RaSr2Al2Si2Se in I4cm, tetragonal / ML-r²SCAN+rVV10 / predicted E_g 0.00 eV
tetragonal molybdenum dioxide (100) contact to iron disilicide (201) / ML-r²SCAN+rVV10 with HSE06 band edges (remark: this method failed a lab check) / E_c − E_F at the interface 1.08 eV
aluminum arsenide (110)/copper aluminum ditelluride (001) / ML-r²SCAN+rVV10 with HSE06 band edges / valence-band edge of AlAs above that of CuAlTe2 -0.36 eV
Ag2Al2TeSe3 in C2, monoclinic, titanium-on-aluminum substitution / ML-HSE (remark: further charges may be stable) / donor level (+1/0) above E_v 0.66 eV
CoCrSi2 in P-4m2 / ML-GGA-PBEsol / G 110 GPa
potassium lithium tin iodide KLiSn2I6 in P-1, triclinic / ML-r²SCAN+rVV10 / effective mass (holes) 0.83 m_0
amorphous 86SiO2–10.4TiO2–3.6Al2O3 (mol%) / ML-r²SCAN+rVV10 (remark: a learned potential made the glass) / gravimetric density 2.32 g/cm^3
rhodium(111)/Mo-terminated molybdenum diboride (0001) stack / ML-r²SCAN+rVV10 (remark: this method failed a lab check) / work of separation (WoS) 5.74 J/m2
film of zirconium nitride (100) on NaRhO2(10-14) / ML-r²SCAN+rVV10 (remark: this method failed a lab check) / work of interfacial separation 2.49 J/m2
La8TlGeAu4 in I4/mcm, tetragonal / ML-r²SCAN / predicted E_g 0.00 eV
thallium cadmium iodide TlCdI3 in Cmcm, orthorhombic / ML-HSEsol / low-frequency dielectric constant 16.5
Sc2GeO in R-3m, rhombohedral / ML-r²SCAN+rVV10 / G 54 GPa